Ta2RuB2 in P4/mnc, B migration by the vacancy mechanism, path: the easiest by ML-r2SCAN on a learned potential's paths -> migration barrier 3.15 eV
SrSn$_2$O$_5$ in Fmm2 by ML-r2SCAN (remark: without LO-TO splitting) -> highest Γ-point phonon frequency 751 cm⁻¹
Co7Fe2 in P-31m by ML-r2SCAN, quasi-harmonic to first order -> direction-averaged linear expansion coefficient α$_L$(300 K) computed with the r2SCAN functional 10.6 10⁻⁶/K
SrSc12Nb2IrO11 in Amm2 by ML-r2SCAN -> predicted VBM–CBM gap 0.00 eV
(0 0 1)-oriented Sr$_2$Te surface in I4/mmm by ML-r2SCAN -> surface energy 0.35 J m⁻²
Sr$_2$Zn$_2$Sn in P4/mbm by ML-r2SCAN -> predicted VBM–CBM gap 0.00 eV
amorphous Se49Ti28B17Ta6 oxide by ML-r2SCAN with HSE06's shift (remark: a learned potential made the glass; this method failed a lab check) -> predicted optical gap E$_{opt}$ from Tauc extrapolation 4.05 eV
crystalline Nb$_3$Ti on a-HfO$_2$, interfacial oxygen 4.5 nm⁻² by ML-r2SCAN (remark: a learned potential made the glass) -> unrelaxed work of separation 3.05 J m⁻²